Machine-learning estimates for real and hypothetical materials (not first-principles results):

We ran ML-r²SCAN+D4 on Zr6Sc3Si4C2 (space group Pm, No. 6) and found that its K0 is 127 GPa.